Estimated by a model fitted to DFT

monoclinic HfO2 (space group P21/c), Al on Hf's site next to Be on Hf's site by surrogate HSE (remark: shallow levels aren't counted) -> (-1/-3) thermodynamic transition level above the valence band edge 1.99 eV